We used a machine-learned model to estimate what the named method would give for every value below; these are not calculations or measurements. Some random noise has been added.

Based on estimated r2SCAN+rVV10, the separation energy per unit area (after relaxation, impurity kept on the side that minimizes the energy) for the interface between La(001) and B-ended aluminium diboride-type TiB2(0001) containing B at 6.3 atoms per nm² (remark: this method has passed no lab check, and failed one on pairs that react) is estimated at 4.0 J/m².
The relaxed separation energy per unit area obtained with estimated r2SCAN+rVV10 for Ir(001) on Nb2C(01-11) (anti-CdI2 structure) with a sheet density of 7.9e14 F atoms per cm² trapped beneath the film (remark: this method has passed no lab check, and failed one on pairs that react) is 0.81 J/m².
Here the pair stabilization energy (energy saved by combining two neutral defects into a neutral complex) for the C interstitial as a nearest neighbour of interstitial W in litharge-type SnO is given by estimated HSE06 as 0.88 eV.
The estimated HSE06 prediction for the complex binding energy (sum of the two neutral formation energies minus that of the neutral pair) of a pair of adjacent defects in SiGe (F-43m) comprising Mg substituting for Si and one Ni atom in place of a host Si atom is 0.6 eV.
Checked the estimated r2SCAN+rVV10 relaxed interfacial work of separation for an overlayer of Rh(001) on B-ended aluminium diboride-type NbB2(0001) with 5.2 atoms of Cl per square nanometre at the buried interface (remark: this method has passed no lab check, and failed one on pairs that react) and got 1.66 J/m².
With estimated r2SCAN, the work of separation (relaxed, with the impurity staying on whichever surface gives the lower energy) for RuAl(110)/SrHfO3(001) (orthorhombic perovskite structure) with Al at an areal density of 7.4 nm^-2 between film and substrate (remark: not checked against measurements) is 1.87 J/m².
For a system consisting of an interface holding an amount of S equivalent to 1/3 ML between Mg(0001) and YOF(0001) (rhombohedral oxyfluoride structure) (remark: not checked against measurements), the estimated r2SCAN work of separation (relaxed separated slabs minus the joined interface, per unit area, with the impurity on its preferred side) is 0.3 J/m².
